Values estimated by a neural network for known or invented materials:

When Se2Ta2VC5 in P-62m is calculated with ML-r²SCAN, the product of electrical resistivity ρ and carrier mean free path λ is 31.7 ×10⁻¹⁶ Ω m². We ran ML-r²SCAN on Dy3Sc3InGe in R-3m and found that its product of electrical resistivity ρ and carrier mean free path λ is 29.6 ×10⁻¹⁶ Ω m². We ran ML-r²SCAN on IrAu$_{6}$Zn$_{2}$ in C2/m and found that its product of electrical resistivity ρ and carrier mean free path λ is 12.5 ×10⁻¹⁶ Ω m². We ran ML-r²SCAN on Y$_{2}$NiIn$_{2}$Sn$_{4}$ in Cmmm and found that its product of electrical resistivity ρ and carrier mean free path λ is 17.9 ×10⁻¹⁶ Ω m². We ran ML-r²SCAN on YRh4LaGa2 in P4/mmm and found that its product of electrical resistivity ρ and carrier mean free path λ is 29.2 ×10⁻¹⁶ Ω m². When Sr$_{9}$Bi$_{3}$S$_{2}$ in P$\bar{3}$m1 is calculated with ML-r2SCAN+rVV10, the product of electrical resistivity ρ and carrier mean free path λ is 96 ×10⁻¹⁶ Ω m². When La$_{6}$In$_{5}$Al in Immm is calculated with ML-r²SCAN, the product of electrical resistivity ρ and carrier mean free path λ is 31.9 ×10⁻¹⁶ Ω m². When YZnCu$_{6}$Si$_{2}$Sn$_{4}$ in Cmcm is calculated with ML-r²SCAN, the product of electrical resistivity ρ and carrier mean free path λ is 19.8 ×10⁻¹⁶ Ω m². We ran ML-r²SCAN on CsKHf$_{6}$Te$_{6}$ in P6$_{3}$/m and found that its product of electrical resistivity ρ and carrier mean free path λ is 55.9 ×10⁻¹⁶ Ω m². When Pd$_{9}$CuAg$_{2}$ in P4/mmm is calculated with ML-r²SCAN, the product of electrical resistivity ρ and carrier mean free path λ is 7.9 ×10⁻¹⁶ Ω m². When Ho$_{4}$Mn$_{3}$RuSi$_{4}$ in Pm is calculated with ML-r²SCAN, the product of electrical resistivity ρ and carrier mean free path λ is 43.1 ×10⁻¹⁶ Ω m². We ran ML-r²SCAN on La3In2As6 in C2/m and found that its product of electrical resistivity ρ and carrier mean free path λ is 38.0 ×10⁻¹⁶ Ω m². We ran ML-r²SCAN on CaMnRhGe$_{2}$ in I$\bar{4}$m2 and found that its product of electrical resistivity ρ and carrier mean free path λ is 22.6 ×10⁻¹⁶ Ω m². We ran ML-r²SCAN on Tm$_{3}$Mo in Pnma and found that its product of electrical resistivity ρ and carrier mean free path λ is 36.1 ×10⁻¹⁶ Ω m². When SrNi$_{2}$As$_{2}$ in I4/mmm is calculated with ML-r²SCAN, the product of electrical resistivity ρ and carrier mean free path λ is 11.8 ×10⁻¹⁶ Ω m². When Mn$_{4}$AuZnN$_{2}$ in Amm2 is calculated with ML-r²SCAN, the product of electrical resistivity ρ and carrier mean free path λ is 28.1 ×10⁻¹⁶ Ω m². When Y$_{6}$IrAs$_{2}$ in P$\bar{6}$2m is calculated with ML-r²SCAN, the product of electrical resistivity ρ and carrier mean free path λ is 40.1 ×10⁻¹⁶ Ω m². When Sr2La3Mg4 in P21/c is calculated with ML-r²SCAN, the product of electrical resistivity ρ and carrier mean free path λ is 45.3 ×10⁻¹⁶ Ω m². We ran ML-r²SCAN on Lu$_{2}$Pt$_{2}$Sn in C2/c and found that its product of electrical resistivity ρ and carrier mean free path λ is 23.4 ×10⁻¹⁶ Ω m². When SrY$_{2}$Mg$_{9}$ in C2 is calculated with ML-r²SCAN, the product of electrical resistivity ρ and carrier mean free path λ is 20.6 ×10⁻¹⁶ Ω m². We ran ML-r²SCAN on Ba$_{4}$Ag in I4/m and found that its product of electrical resistivity ρ and carrier mean free path λ is 39.7 ×10⁻¹⁶ Ω m². We ran ML-r²SCAN on Fe3Ti8 in C2/m and found that its product of electrical resistivity ρ and carrier mean free path λ is 22.5 ×10⁻¹⁶ Ω m². We ran ML-r²SCAN on CrGa$_{2}$SiMo$_{3}$Rh$_{4}$Au in Pbam and found that its product of electrical resistivity ρ and carrier mean free path λ is 23.5 ×10⁻¹⁶ Ω m². We ran ML-r²SCAN on SrScO$_{2}$ in P4/mmm and found that its product of electrical resistivity ρ and carrier mean free path λ is 19.4 ×10⁻¹⁶ Ω m². We ran ML-r²SCAN on MnRh$_{3}$Al$_{2}$ in P4/mmm and found that its product of electrical resistivity ρ and carrier mean free path λ is 19.9 ×10⁻¹⁶ Ω m². We ran ML-r²SCAN on Ba$_{6}$PdPtAu$_{2}$ in P2$_{1}$/c and found that its product of electrical resistivity ρ and carrier mean free path λ is 52.2 ×10⁻¹⁶ Ω m². When CaAg$_{2}$GeTe$_{4}$ in I4mm is calculated with ML-r2SCAN+rVV10, the product of electrical resistivity ρ and carrier mean free path λ is 137 ×10⁻¹⁶ Ω m². When V$_{24}$Cr$_{3}$NiS$_{32}$ in P3m1 is calculated with ML-r²SCAN, the product of electrical resistivity ρ and carrier mean free path λ is 112 ×10⁻¹⁶ Ω m². When BaPt$_{2}$Al$_{9}$ in I4$_{1}$/amd is calculated with ML-r²SCAN, the product of electrical resistivity ρ and carrier mean free path λ is 23.3 ×10⁻¹⁶ Ω m². We ran ML-r²SCAN on Ir$_{2}$Ga$_{13}$ in P$\bar{1}$ and found that its product of electrical resistivity ρ and carrier mean free path λ is 24.0 ×10⁻¹⁶ Ω m². When Nb6Al5In in Cmmm is calculated with ML-r²SCAN, the product of electrical resistivity ρ and carrier mean free path λ is 13.1 ×10⁻¹⁶ Ω m². We ran ML-r2SCAN+rVV10 on La$_{2}$ScSe$_{4}$ in Cmcm and found that its product of electrical resistivity ρ and carrier mean free path λ is 45.7 ×10⁻¹⁶ Ω m².